Estimates, from a fitted model

Columns: ML-estimated band-gap energy [eV]; ML-estimated energy of formation [eV/atom]; ML-estimated Young's modulus E [GPa]
Tb2Zr2Te7 0.24, -1.3, 60
Ge0.2Te0.13Pb0.87Se0.8 0.41, -0.41, 48
KSrPrS3 3.55, -2.2, 64
Mg3S2Se 4.74, -1.7, 120
Yb0.97Sm0.03AgO2 (R-3m, rhombohedral) 3.57, -2.4, 100
AuCuOSe 0.87, -0.27, 38
Fe2Se3O12 2.36, -1.0, 74
Li0.4Na0.6AsSe2 1.63, -0.61, 31